Neural-network predictions for possibly hypothetical materials (not first-principles results)

With ML-r²SCAN, we obtain for trigonal Al3Hf4Rh3 (P-3m1, No. 164) an imaginary part of the dielectric function at 633 nm of 21.5.
With ML-r²SCAN, we obtain for Sc2Fe3Ir (R-3m) an imaginary part of the dielectric function at 633 nm of 25.0.
With ML-r²SCAN+rVV10, we obtain for monoclinic Bi4CoSb2Y10Zr4 (P21/c, No. 14) an imaginary part of the dielectric function at 633 nm of 13.7.
Calculations on monoclinic Hf5N6Zn (C2/m, No. 12) with ML-r²SCAN yield an imaginary part of the dielectric function at 633 nm of 7.9.